aluminum vanadium antimonide (AlV3Sb) [P63mc, hexagonal], (Al_Sb + Sb_Al) defect complex, charge: 0 by ML-r2SCAN+rVV10 -> total energy change on exchanging the positions of two nearby atoms 0.51 eV
Mg-Tl compound Mg2Tl [P63/mmc, hexagonal], (Tl_Mg + Mg_Tl) defect complex, charge: 0 by ML-r2SCAN -> total energy change on exchanging the positions of two nearby atoms 0.60 eV
Nb-Ir compound NbIr3 [P63/mmc, hexagonal], (Ir_Nb + Nb_Ir) defect complex, charge: 0 by ML-r2SCAN -> total energy change on exchanging the positions of two nearby atoms 3.16 eV
Bi2 C1 F4 O3 [Ama2, orthorhombic], (Bi_O + O_Bi) defect complex, charge: 0 by ML-r2SCAN -> total energy change on exchanging the positions of two nearby atoms 6.30 eV
Mg2 O4 Si1 [Pnma, orthorhombic], (Mg_Si + Si_Mg) defect complex, charge: 0 by ML-r2SCAN+U -> total energy change on exchanging the positions of two nearby atoms 3.83 eV
Ba3Si2Ni6Rh6 [R3], Ba and Rh on each other's sites, charge: 0 by ML-r2SCAN -> total energy change on exchanging the positions of two nearby atoms 3.66 eV
Pr3WO6(BO3) [P63], Pr and W on each other's sites, charge: 0 by ML-r2SCAN -> total energy change on exchanging the positions of two nearby atoms 4.94 eV
Mg-Ag-Sn compound MgAg4Sn [C2/m, monoclinic], (Ag_Sn + Sn_Ag) defect complex, charge: 0 by ML-r2SCAN -> total energy change on exchanging the positions of two nearby atoms 0.12 eV
strontium tantalum oxide (SrTa2O6) [P-31m, trigonal], (Ta_Sr + Sr_Ta) defect complex, charge: 0 by ML-r2SCAN -> total energy change on exchanging the positions of two nearby atoms 6.17 eV
Ca5 N6 Si2 [C2/m, monoclinic], (Ca_Si + Si_Ca) defect complex, charge: 0 by ML-r2SCAN -> total energy change on exchanging the positions of two nearby atoms 4.66 eV
Ca-In-Mg compound Ca6In5Mg [Cmmm, orthorhombic], (Ca_In + In_Ca) defect complex, charge: 0 by ML-r2SCAN -> total energy change on exchanging the positions of two nearby atoms 1.08 eV
ordered Cd0.5Zn0.5Te [P-4m2, tetragonal], (Cd_Zn + Zn_Cd) defect complex, charge: 0 by ML-r2SCAN+rVV10 -> total energy change on exchanging the positions of two nearby atoms -0.06 eV
scandium selenide (Sc7Se4) [P21212, orthorhombic], (Sc_Se + Se_Sc) defect complex, charge: 0 by ML-r2SCAN -> total energy change on exchanging the positions of two nearby atoms 3.40 eV
C4H7CdIN2OS2 [P21/c], S and C on each other's sites, charge: 0 by ML-r2SCAN -> total energy change on exchanging the positions of two nearby atoms 2.61 eV
Ba-Al compound Ba21Al40 [P31m, trigonal], (Al_Ba + Ba_Al) defect complex, charge: 0 by ML-r2SCAN -> total energy change on exchanging the positions of two nearby atoms 1.62 eV
iron germanide (Fe3Ge) [Pm-3n, cubic], (Ge_Fe + Fe_Ge) defect complex, charge: 0 by ML-r2SCAN -> total energy change on exchanging the positions of two nearby atoms 1.57 eV
silver rhodium telluride (AgRhTe4) [P2/m, monoclinic], (Rh_Te + Te_Rh) defect complex, charge: 0 by ML-r2SCAN -> total energy change on exchanging the positions of two nearby atoms 2.24 eV
In4 P6 S5 Sc16 Se2 [C2, monoclinic], (S_In + In_S) defect complex, charge: 0 by ML-r2SCAN -> total energy change on exchanging the positions of two nearby atoms 1.61 eV
Sc-Mo-Al compound ScMoAl [Imma, orthorhombic], (Al_Mo + Mo_Al) defect complex, charge: 0 by ML-r2SCAN -> total energy change on exchanging the positions of two nearby atoms 0.57 eV
yttrium magnesium carbide (Y3MgC4) [Immm, orthorhombic], (Y_Mg + Mg_Y) defect complex, charge: 0 by ML-r2SCAN -> total energy change on exchanging the positions of two nearby atoms 0.76 eV
S1 Se1 Ti1 [P3m1, trigonal], (Ti_S + S_Ti) defect complex, charge: 0 by ML-r2SCAN -> total energy change on exchanging the positions of two nearby atoms 4.90 eV
Sr-Au-Al compound SrAu2Al4 [Pc, monoclinic], (Al_Au + Au_Al) defect complex, charge: 0 by ML-r2SCAN -> total energy change on exchanging the positions of two nearby atoms 0.86 eV
Y7Al10VO27 [Pnma], Al and Y on each other's sites, charge: 0 by ML-r2SCAN+U -> total energy change on exchanging the positions of two nearby atoms 3.18 eV
PdCu2Bi [Fm-3m], Bi and Pd on each other's sites, charge: 0 by ML-r2SCAN -> total energy change on exchanging the positions of two nearby atoms 1.19 eV
Ag1 F2 Sc1 Te6 [P-31c, trigonal], (Ag_Sc + Sc_Ag) defect complex, charge: 0 by ML-r2SCAN+rVV10 -> total energy change on exchanging the positions of two nearby atoms 0.83 eV
As2 Si1 [Pbam, orthorhombic], (As_Si + Si_As) defect complex, charge: 0 by ML-r2SCAN+rVV10 -> total energy change on exchanging the positions of two nearby atoms 1.30 eV
palladium hafnium titanium sulfide (PdHfTi2S6) [R-3, rhombohedral], (Pd_Ti + Ti_Pd) defect complex, charge: 0 by ML-r2SCAN+rVV10 -> total energy change on exchanging the positions of two nearby atoms 1.40 eV
barium cobalt tantalum oxide (Ba3CoTa2O9) [P-3m1, trigonal], (Ta_Co + Co_Ta) defect complex, charge: 0 by ML-r2SCAN -> total energy change on exchanging the positions of two nearby atoms 1.66 eV
Ga4Cr2O9 [P-3c1], Ga and Cr on each other's sites, charge: 0 by ML-r2SCAN -> total energy change on exchanging the positions of two nearby atoms 0.37 eV
La5SiPtRhN3 [Pm], Si and N on each other's sites, charge: 0 by ML-r2SCAN -> total energy change on exchanging the positions of two nearby atoms 2.57 eV
Hf-Ta-Ti-Rh compound Hf21Ta3Ti8Rh16 [P-1, triclinic], (Rh_Hf + Hf_Rh) defect complex, charge: 0 by ML-r2SCAN -> total energy change on exchanging the positions of two nearby atoms 1.50 eV
calcium yttrium oxide (Ca2Y2O5) [Pnma, orthorhombic], (Ca_O + O_Ca) defect complex, charge: 0 by ML-r2SCAN+U -> total energy change on exchanging the positions of two nearby atoms 7.45 eV